| Formula | Space group | Functional | Predicted band gap [eV] |
|---|---|---|---|
| Ti3SiNb2O13 | P2/m | ML-r2SCAN+U | 2.39 |